Surrogate-model predictions

Calculations on Mo on the Si site paired with a Si vacancy carrying total charge -1 in SiC (4H) with ML-estimated HSE06 yield a migration barrier of 4.37 eV.
Calculations on Na in interstitial configuration with charge +1 in ZrO2 in P21/c (monoclinic) with ML-r2SCAN yield a rate-limiting migration barrier of 2.32 eV.
Calculations on Be on the Y site paired with a Y vacancy [-4] in YOF in R-3m (rhombohedral) with ML-r2SCAN yield a long-range migration barrier of 2.5 eV.